Predictions of a model fitted to DFT for real and hypothetical materials

With ML-DFT (r2SCAN), we obtain for a (102)-oriented surface of Hf6InGa in P4/mmm an E_ads(S) from r2SCAN of -3.76 eV.

Calculations on a dilute Co solute in Ru in Pm-3n with ML-DFT (r2SCAN) yield an impurity solution energy relative to its pure element of 0.49 eV.

With ML-DFT (r2SCAN), we obtain for Pd4H in Pm-3m a predicted VBM–CBM gap of 0.00 eV.

With ML-DD-RSH-CAM, we obtain for Ba on Rb's site in RbGaSnTe4 in P4/nbm (remark: further charges may be stable) an E(+1/0) - E_VBM of 1.53 eV.

With ML-r2SCAN+rVV10, we obtain for monolayer phosphorene contacted by osmium (0001) an unrelaxed W_sep of 3.72 J m⁻².

Calculations on Ta2Ir2GaSb in I-42d (T/K = 300) with ML-DFT (r2SCAN) yield an isotopically pure κph of 19.9 W/m·K.

With ML-r2SCAN+rVV10, we obtain for the hafnium disilicide (101)–AgMg (110) interface (remark: this method failed a lab check) an interfacial cleavage energy of 1.99 J m⁻².

Calculations on a (11-20)-oriented surface of CuZnReO3 in R3m with ML-DFT (r2SCAN) yield a valence band maximum below the vacuum level of 4.55 eV.